Formula & Symmetry & Functional & Predicted band gap [eV] \\
\hline
BaSrOS & R3m & ML-DFT-HSE06 & 3.67 \\
Ag3VSe4 & Pmn21 & ML-DFT-HSE06 & 1.11 \\
Ba2P2Se6 & R-3 & ML-HSEsol & 2.82 \\
MnZrSe3 & P-1 & ML-GW (G0W0@HSE06) & 1.22 \\
Ge4(CO3)Br6·H2O & P21/m & ML-DFT-HSE06 & 3.78 \\
AlCl3 (aluminum trichloride) & C2/m & ML-GW (G0W0@r2SCAN) & 8.50 \\
Cu$_2$Y$_3$B$_2$N$_3$ & I4/mmm & ML-DFT-HSE06 & 0.00 \\
Ba2LuFe5C2O13 & P21 & ML-DFT-HSE06 & 2.46 \\
HgKRb$_2$F$_6$ & I4/m & ML-DFT-HSE06 & 1.42 \\
InSrF$_5$ & C2/c & ML-G0W0 with spin-orbit coupling & 9.45 \\
ZnAl2GeAs4 & I-42m & ML-HSE06+D3 & 1.59 \\
PdSrS$_2$ & P4/nmm & ML-DFT-HSE06 & 0.58 \\
BeTlI$_3$ & P$\bar{1}$ & ML-DFT-HSE06 & 3.92 \\
HgKRbI$_4$ & P2$_1$/m & ML-DFT-HSE06 & 2.75 \\
In$_2$NiSe$_4$ & P4bm & ML-DFT-HSE06 & 1.87 \\
Ga$_2$H$_{12}$Br$_4$GeN$_6$ & C2/c & ML-DFT-HSE06 & 4.54 \\